## hexagonal Pd$_2$CuPt$_3$Al$_3$ (space group P-62m, #189)
ML-r²SCAN results
free-carrier plasma frequency: 5.25 eV

## Pt(001) on ZnTiO3(10−14) (ilmenite structure)
ML-r²SCAN+rVV10 with HSE06 band edges results
n-type barrier height: 2.00 eV

## K4Ra2MgHgF12 (space group Fm-3m)
ML-HSE results
estimated VBM–CBM gap: 5.30 eV

## AgCdZnO3 (space group P-3m1), (0001) surface
ML-r²SCAN+rVV10 results
work function: 5.69 eV